Estimated by a model fitted to DFT

When hcp Tl(0001) deposited on rock-salt InTe(100) is calculated with estimated r2SCAN+rVV10, the work of interfacial separation is 0.69 J m-2. When orthorhombic Ti6Ge5(010) deposited on cubic LaPt2(100) is calculated with estimated r2SCAN+rVV10, the work of interfacial separation is 2.83 J m-2. When bcc Cr(100) deposited on orthorhombic Ba2PdF6(100) is calculated with estimated r2SCAN+rVV10 (remark: this method failed a lab check: work of separation), the work of interfacial separation is 1.17 J m-2. When tetragonal ZrH2(112) deposited on hexagonal CdS(11-20) is calculated with estimated r2SCAN+rVV10 (remark: this method failed a lab check: work of separation), the work of interfacial separation is 1.42 J m-2. We ran estimated r2SCAN+rVV10 on cubic TiC(100) deposited on MoSi2-type TaNi2(110) and found that its work of interfacial separation is 3.44 J m-2. We ran estimated r2SCAN+rVV10 on face-centered cubic Ag(100) deposited on cubic Cs2TeCl6(100) (remark: this method failed a lab check: work of separation) and found that its work of interfacial separation is 0.27 J m-2. When Au(001) deposited on Mo2N(101) (anti-anatase type) is calculated with estimated r2SCAN+rVV10 (remark: this method has passed no lab check, and failed one on pairs that react), the work of separation (WoS) is 2.51 J m-2. When Im-3m Ta(100) on Pmmn RuB2(001) is calculated with estimated r2SCAN+rVV10, the work of interfacial separation is 4.41 J m-2. We ran estimated r2SCAN+rVV10 on fcc Pt(111) deposited on orthorhombic SrNbO3(010) and found that its work of interfacial separation is 3.16 J m-2. When cubic LuMg(111) deposited on cubic RbCl(110) is calculated with estimated r2SCAN+rVV10 (remark: this method failed a lab check: work of separation), the work of interfacial separation is 0.59 J m-2. When trigonal TiTe2(0001) deposited on cubic PbSe(111) is calculated with estimated r2SCAN+rVV10 (remark: this method failed a lab check: work of separation), the work of interfacial separation is 0.3 J m-2. We ran estimated r2SCAN+rVV10 on Pnma IrGe(011) on Fm-3m Pd(100) and found that its work of interfacial separation is 3.3 J m-2. When cubic ScAl3(100) deposited on MAX-phase Ti2AlN(0001) is calculated with estimated r2SCAN+rVV10, the work of interfacial separation is 3.99 J m-2. We ran estimated r2SCAN+rVV10 on cubic MgPd(110) deposited on rhombohedral Bi2Te3(0001) (remark: this method failed a lab check: work of separation) and found that its work of interfacial separation is 0.92 J m-2. When TiSi2(010) [Cmcm] deposited on B2 HoMg(100) is calculated with estimated r2SCAN+rVV10, the work of interfacial separation is 3.14 J m-2. When Pm-3m YAg(110) on P-3m1 PtTe2(0001) is calculated with estimated r2SCAN+rVV10, the work of interfacial separation is 1.75 J m-2. When hexagonal TaB2(10-12) deposited on AlB2-type YbSi2(11-20) is calculated with estimated r2SCAN+rVV10, the work of interfacial separation is 2.79 J m-2. When tetragonal BaNb4O6(001) deposited on TaN(10-11) [P-62m] is calculated with estimated r2SCAN+rVV10, the work of interfacial separation is 1.89 J m-2. When WC-type MoP(0001) deposited on cubic GaAs(110) is calculated with estimated r2SCAN+rVV10 (remark: this method failed a lab check: work of separation), the work of interfacial separation is 3.27 J m-2. We ran estimated r2SCAN+rVV10 on CsCl-type SmRh(110) deposited on hexagonal Tm(0001) and found that its work of interfacial separation is 2.92 J m-2. When hexagonal LiPd(10-10) deposited on tetragonal TiGa3(101) is calculated with estimated r2SCAN+rVV10, the work of interfacial separation is 3 J m-2. When hexagonal Zr5Ge3(10-10) deposited on hexagonal Hf(0001) is calculated with estimated r2SCAN+rVV10, the work of interfacial separation is 3.77 J m-2. When CuZn(110) on NiSi2(111) (fluorite structure) is calculated with estimated r2SCAN+rVV10 (remark: this method has passed no lab check, and failed one on pairs that react), the work of separation (WoS) is 2.46 J m-2. When rhombohedral Sb(0001) deposited on cubic ZnS(111)B is calculated with estimated r2SCAN+rVV10 (remark: this method failed a lab check: work of separation), the work of interfacial separation is 0.42 J m-2.